Q: What does ML-r²SCAN+rVV10 give for K₃IrF₆ (space group P2₁/c)?
A: The energy separation between the two highest valence bands is 0.00 eV.